Properties predicted by machine learning for known or invented materials (not simulated directly)

Crystal  Space group  Method  Remark  Result
P$\bar{3}$m1 AgScSe$_2$(10$\bar{1}$2)/P$\bar{3}$m1 Sm$_2$O$_2$Se(01$\bar{1}$1) heterojunction  -  ML-r2SCAN+rVV10 with HSE06 band edges  4f levels left out  valence band offset E$_v$(film) − E$_v$(substrate) 0.81 eV
GaRu$_4$Ti$_5$  P4/mmm  ML-DFT-r2SCAN  -  plasma frequency 2.85 eV